Machine-learning estimates, not calculations

Within estimated r²SCAN+rVV10, cubic AuZn(110) on a rhombohedral CaSnF₆(011̄2) substrate (remark: this method failed a lab check: work of separation) is found to have a work of separation per unit area of 0.46 J/m^2.
P6/mmm TiB2(10-11) on Pm-3m YPd3(110) was studied in estimated r²SCAN+rVV10, where its work of separation per unit area equals 3.51 J/m^2.
Within estimated r²SCAN+rVV10, cubic Ba₃SnO(100) on a perovskite CaSnO₃(010) substrate (remark: this method failed a lab check: work of separation) is found to have a work of separation per unit area of 2.59 J/m^2.
Within estimated r²SCAN+rVV10, R-3m Sr2NI(0001) on Pm-3m BaZrO3(100) is found to have a work of separation per unit area of 0.25 J/m^2.
Within estimated r²SCAN+rVV10, P63/mmc Cd(0001) on Fm-3m ThN(100) is found to have a work of separation per unit area of 1.51 J/m^2.
Within estimated r²SCAN+rVV10, hexagonal PtSb(101̄1) on a rhombohedral RbHoSe₂(112̄0) substrate (remark: this method failed a lab check: work of separation) is found to have a work of separation per unit area of 1.05 J/m^2.
cubic Mo₃Ge(100) on a chalcopyrite CuBS₂(101) substrate was studied in estimated r²SCAN+rVV10 (remark: this method failed a lab check: work of separation), where its work of separation per unit area equals 2.41 J/m^2.
Pm-3m TbHg(110) on Pnma Ir2Si(010) was studied in estimated r²SCAN+rVV10, where its work of separation per unit area equals 3.5 J/m^2.
Within estimated r²SCAN+rVV10, cubic LaNi₂(100) on an α-Ti₃SiC₂(0001) substrate is found to have a work of separation per unit area of 3.84 J/m^2.
Within estimated r²SCAN+rVV10, hexagonal YCuO₂(112̄0) on a rhombohedral MgPSe₃(0001) substrate is found to have a work of separation per unit area of 0.44 J/m^2.
P63/mmc Co(0001) on Fm-3m AgCl(100) was studied in estimated r²SCAN+rVV10 (remark: this method failed a lab check: work of separation), where its work of separation per unit area equals 1.2 J/m^2.
Within estimated r²SCAN+rVV10, fcc Al(100) on an orthorhombic BaSiN₂(010) substrate (remark: this method failed a lab check: work of separation) is found to have a work of separation per unit area of 0.51 J/m^2.
Ga(010) deposited on MgWO₄(010) (wolframite type) was studied in estimated r²SCAN+rVV10 (remark: this method failed a lab check: a work of adhesion's change between two substrates), where its interface separation energy equals 0.3 J/m^2.
orthorhombic Y₃Ge₅(001) on an orthorhombic Sr₃Sn₂O₇(100) substrate was studied in estimated r²SCAN+rVV10 (remark: this method failed a lab check: work of separation), where its work of separation per unit area equals 0.63 J/m^2.
Within estimated r²SCAN+rVV10, CsCl-type TmTl(110) on a tetragonal Nb₃Si(110) substrate is found to have a work of separation per unit area of 2.91 J/m^2.
Within estimated r²SCAN+rVV10, Pm-3m Ni3Si(111) on Fm-3m Yb(111) is found to have a work of separation per unit area of 2.94 J/m^2.
R-3m CaUO4(01-12) on P-3m1 Tm2O2S(0001) was studied in estimated r²SCAN+rVV10, where its work of separation per unit area equals 1.67 J/m^2.
cubic Yb(100) on a hexagonal MoN(101̄0) substrate was studied in estimated r²SCAN+rVV10, where its work of separation per unit area equals 2.37 J/m^2.
Within estimated r²SCAN+rVV10, cubic SrS(100) on a half-Heusler TaRuSb(110) substrate is found to have a work of separation per unit area of 0.98 J/m^2.
monoclinic CoGe(001) on a trigonal Ag₂F(101̄0) substrate was studied in estimated r²SCAN+rVV10, where its work of separation per unit area equals 2.1 J/m^2.
orthorhombic FeP₂(101) on an orthorhombic K₂PtS₂(011) substrate was studied in estimated r²SCAN+rVV10, where its work of separation per unit area equals 0.52 J/m^2.
cubic LaRh₂(111) on an antifluorite Ir₂P(111) substrate was studied in estimated r²SCAN+rVV10, where its work of separation per unit area equals 2.97 J/m^2.
cubic MgSe(100) on a rhombohedral NaYS₂(101̄4) substrate was studied in estimated r²SCAN+rVV10, where its work of separation per unit area equals 1.16 J/m^2.
F-43m GaP(100) on I4/mmm Sr2TiO4(001) was studied in estimated r²SCAN+rVV10, where its work of separation per unit area equals 1.22 J/m^2.
Ce(001) deposited on YAlO₃(001) (orthorhombic perovskite type) was studied in estimated r²SCAN+rVV10 (remark: this method failed a lab check: a work of adhesion's change between two substrates), where its interface separation energy equals 1.94 J/m^2.
Within estimated r²SCAN+rVV10, Fm-3m Ag(100) on Pnnm CaBr2(010) (remark: this method failed a lab check: work of separation) is found to have a work of separation per unit area of 0.4 J/m^2.
Pbcn Rh2O3(100) on P-4m2 Si3Ge(112) [diamond structure (110)] was studied in estimated r²SCAN+rVV10, where its work of separation per unit area equals 2.94 J/m^2.
rhombohedral RbSmS₂(101̄4) on a rhombohedral KTbS₂(101̄4) substrate was studied in estimated r²SCAN+rVV10, where its work of separation per unit area equals 0.95 J/m^2.
hexagonal Mg(101̄0) on a cubic Ir(110) substrate was studied in estimated r²SCAN+rVV10, where its work of separation per unit area equals 4.2 J/m^2.
I4/mcm Nb5Ge3(101) on I4/mmm ZrH2(101) was studied in estimated r²SCAN+rVV10, where its work of separation per unit area equals 2.58 J/m^2.
Within estimated r²SCAN+rVV10, hexagonal Ta₂AlC(0001) on a cubic NiMnSb(111) substrate is found to have a work of separation per unit area of 3.9 J/m^2.
tetragonal CoPt(101) on a rhombohedral GeTe(112̄0) substrate was studied in estimated r²SCAN+rVV10 (remark: this method failed a lab check: work of separation), where its work of separation per unit area equals 1.97 J/m^2.